ML-r²SCAN+rVV10 gives HfSn₂S₄ (C2/m) an electron effective mass m* of 0.59 m₀. ML-r2SCAN gives Au₅Sn/AlGaSb₂(110) an interface energy per unit area of 0.12 J m⁻². ML-r2SCAN predicts that the (110) surface of Cu2PdO3 (Imma) has a specific surface energy of 1.13 J m⁻². ML-r²SCAN+rVV10 gives cubic Co₂MnSi(110) deposited on cubic PbTe(110), lattice match 3 (remark: this method failed a lab check) a work of separation per unit area of 1.53 J m⁻². ML-r²SCAN+rVV10 gives ScTi₂N₃ (C2/m) an incompressibility of 272 GPa. ML-r2SCAN predicts that ScRhCu₂ (P3) has a plasma energy ħω_p of 2.90 eV. ML-r²SCAN+rVV10 gives the (0001) facet of Sc₃Pt₂Zn (P-3m1) a specific surface energy of 1.58 J m⁻². ML-r²SCAN+U gives CoBi₂Te₂O₁₀ (P-1) an incompressibility of 106 GPa.